Machine-learning estimates, not calculations

{"formula": "baddeleyite-type HfO2", "case": "complex of indium substituting for hafnium and selenium replacing an oxygen atom", "xc": "surrogate HSE06", "E_B (neutral) [eV]": 1.79}